Wherever a method is named below, the value is a machine-learned estimate of what it would give, not a calculation or measurement. Some random noise has been added.

As for zinc on the Si sublattice sitting between the Zn film and the Si(001) surface (remark: an idealized interface), the dopant segregation energy (best interface site relative to the semiconductor interior, negative if the interface is preferred) with ML-DFT-r2SCAN comes out at -2.0 eV.
Evaluating the segregation energy per dopant atom for a single tin atom replacing Ge at an interface site in the CoSi2/Ge(111) stack (remark: an idealized interface) with ML-DFT-r2SCAN gives about -0.4 eV.
For tellurium on a host lattice site sitting between the ZrSi2 film and the Si(110) surface (remark: an idealized interface), the best-site segregation energy (interface minus semiconductor interior) expected from ML-DFT-r2SCAN is -2.0 eV.
For one sodium atom in an interstitial position at the plane of contact between NiSi2 (fluorite type) and Si(110) (remark: an idealized interface), ML-DFT-r2SCAN gives the segregation energy as about -0.62 eV.
In this work, the energy of segregation (dopant at the optimal interface site minus dopant in the semiconductor) for the Ti_i defect at the LaSi2/SiGe(110) interface (remark: an idealized interface) at the ML-DFT-r2SCAN level is -1.8 eV.
ML-DFT-r2SCAN puts the interface segregation energy (referenced to the dopant inside the semiconductor, negative if the best interface site attracts it) for an interface between NbH2 and Si(110) containing one aluminum atom in place of a host Si atom (remark: an idealized interface) at about -1.0 eV.
Here the segregation energy (minimum dopant energy over interface sites minus its energy within the semiconductor) for Ca0.8Ge0.2O1.2 on SiGe(001) with tellurium on a host lattice site at the interface (remark: an idealized interface; a learned potential made the glass) is given by ML-DFT-r2SCAN as -0.41 eV.
With exchange and correlation described by ML-DFT-r2SCAN, the bulk-to-interface transfer energy (dopant energy at the best interface site minus that in the semiconductor) for the Cr/Si(001) interface with one boron atom in place of a host Si atom (remark: an idealized interface) is -1.0 eV.
For the segregation energy (energy change on moving the dopant from inside the semiconductor to its most stable interface site) for a single boron interstitial placed at the alpha-FeSi2-on-SiGe(001) interface (remark: an idealized interface), the ML-DFT-r2SCAN value is -3.5 eV.
Within the ML-DFT-r2SCAN approximation, the bulk-to-interface segregation energy for the arsenic-on-Si substitution at the interface that Si(001) forms with ScCu (remark: an idealized interface) takes the value -0.8 eV.
In this work, the bulk-to-interface segregation energy for germanium on a host lattice site at the interface between Ca and Si(110) (remark: an idealized interface) at the ML-DFT-r2SCAN level is -0.05 eV.
[ML-DFT-r2SCAN] The energy of segregation (dopant at the optimal interface site minus dopant in the semiconductor) for substitutional boron on the Si site sitting between the Mg2La film and the Si(111) surface (remark: an idealized interface) is -0.9 eV.
For the manganese interstitial at the interface of YSe on Si(001) (remark: an idealized interface), the ML-DFT-r2SCAN energy of segregation (dopant at the optimal interface site minus dopant in the semiconductor) is -1.2 eV.
Turning to magnesium on a host lattice site at the boundary between SiGe(001) and a film of Y (remark: an idealized interface), the ML-DFT-r2SCAN interface segregation energy (referenced to the dopant inside the semiconductor, negative if the best interface site attracts it) amounts to about -1.9 eV.
According to ML-DFT-r2SCAN, the segregation energy (dopant energy at the best interface site minus that inside the semiconductor) for a single sodium interstitial at the junction of ZrSi (FeB type) and Ge(110) (remark: an idealized interface) equals about -1.44 eV.
Our ML-DFT-r2SCAN estimate of the segregation energy (final minus initial energy as the dopant leaves the semiconductor interior for the best interface site) for one vanadium atom in an interstitial position where Sn (white tin) meets Ge(111) (remark: an idealized interface) is -2.32 eV.
If ML-DFT-r2SCAN is used for interstitial carbon at the interface between Lu and Si(001) (remark: an idealized interface), the resulting interface segregation energy (lowest-energy interface site minus semiconductor bulk site) is -2.06 eV.
